Crystal, Functional, Interface energy [J/m²]
Sb/H-terminated diamond(100) Schottky junction, ML-r²SCAN, 0.7